These calculated values have been blurred a little, so none is exact.

For a system consisting of the (O_i–Hf_Zr) defect complex in baddeleyite (ZrO2), the approximate PBE0 metastable (1+/0) CTL above the VBM is 1.51 eV.
The approximate r2SCAN+rVV10 with HSE06 band edges CBM of the top layer relative to the bottom layer for a ZrSeS/W0.25Mo0.75S2 heterobilayer is about -0.6 eV.
Here the site energy when replacing a host atom in the second germanium atomic layer, with the main interface site taken as zero for GaAs on Ge(001) with Se incorporated on Ge sites at the interface (incorporated dose: 1.55x10^14 at/cm2) is given by approximate HSE06 as 0.0 eV.
The approximate r2SCAN (VASP, relaxed, k points: 4) data give the electron barrier height shift for substitutional P on Si site 3 (1 Ti, 2 Ge and 2 Si neighbors) in plane 2 of the amorphous Ti0.62(Si,Ge)0.38/Si0.5Ge0.5 interface (sample 2) as -0.02 eV.
Within approximate r2SCAN+rVV10 with HSE06 band edges, the VBM of the bottom layer relative to the top layer for a SnSe2/SnS heterobilayer (remark: unreliable, as it has next to no gap; this method failed a lab check: barrier for holes) comes to 0.8 eV.
For the (Zn_Si–Sn_Si) defect complex in diamond cubic Si (Fd-3m, cubic), the pairing energy (isolated defects minus complex) for n-type limit, EF = Ec at the approximate HSE06 level of theory is about 0.15 eV.
At the approximate HSE06 level, the metastable (0/1−) CTL below the CBM for the (H_i–Mg_B) defect complex in zinc-blende BN is 0.60 eV.
Approximate HSE06 with spin–orbit coupling VBM of the first layer relative to the second layer for an AlSb0.625As0.375/Al0.75Ga0.25As0.1875Sb0.8125 heterostructure on GaSb(001): about 0.0 eV.
Here the (0 0 1) in-plane migration barrier for diffusion of interstitial silver in bulk 2H-MoS2 (P63/mmc, hexagonal, charge state +1) is given by approximate HSE06 as about 0.74 eV.
If approximate r2SCAN is used for Sb migration by the interstitial mechanism in Al2O3 (C2/m, θ-phase, charge +5), the resulting migration barrier Em in the [0 1 0] direction is 2.8 eV.
The approximate r2SCAN result for the migration barrier in all three dimensions of diffusion of interstitial oxygen in hcp Ti (P63/mmc, hexagonal) is about 2.28 eV.
Q: What is the approximate r2SCAN grain-boundary segregation free energy ΔG_seg for Mo in the Rh matrix (T = 500 K)? A: -0.17 eV.
Evaluating the migration barrier in all three dimensions for diffusion of interstitial tin in rhombohedral LiTaO3 (R3c, rhombohedral, charge state +2) with approximate HSE06 gives 4.28 eV.
At the approximate r2SCAN level, the migration barrier Em in the [0 1 0] direction for Ge migration by the vacancy mechanism in NiSi (Pnma, orthorhombic, on Si's site, paired with a vacancy of Si) is 1.61 eV.
Q: What is the approximate HSE06 pairing energy (isolated defects minus complex) for neutral pair from neutral constituents for the (Sr_Zr–Mg_Zr) defect complex in baddeleyite (ZrO2) (remark: the host may rearrange around Mg_Zr–Sr_Zr(0); the host may rearrange around Sr_Zr(0))? A: 0.85 eV.
If you need the n-type SBH for F-terminated diamond(111) contacted by TaNi2Ga (remark: this method failed its lab check), approximate r2SCAN with HSE06 band edges gives 1.05 eV.
The entry for the (Zn_Al–Be_Al) defect complex in 2H-AlN records the approximate HSE06 pairing energy (isolated defects minus complex) for neutral pair from neutral constituents as about 0.1 eV.
